Estimates, from a fitted model

# ML-estimated ΔH_f [eV/atom]; ML-estimated thermal conductivity [W m⁻¹ K⁻¹]; ML-estimated elastic modulus E [GPa]; ML-estimated fusion temperature [kelvins]; ML-estimated modulus of rigidity [GPa]
Re2CoCdSeO11 | -1.45 1.49 58 947 22
Ga2Mg3Si3O12 | -2.97 3.99 216 1888 80
Sc1.5Lu0.5O3 | -3.95 7.5 226 2570 90
CeNaRb2Cl6 | -2.44 0.82 25.3 982 10
H2Rh | 0.00 33.2 131 950 50
CuGa | -0.13 69 132 760 49
HoNa4F7 | -3.50 2.60 61 1145 25
Ni2LuGe | -0.66 12.0 140 1634 53